Compound & Symmetry & Functional & Result \\
\hline
SrCaCu4 & F-43m & ML-r2SCAN meta-GGA & free-carrier plasma energy without interband screening 4.6 eV \\
triclinic C$_{7}$H$_{10}$I$_{2}$N$_{2}$OSe & P$\bar{1}$ & ML-r2SCAN+rVV10 & energy offset between the first and second valence bands 0.04 eV \\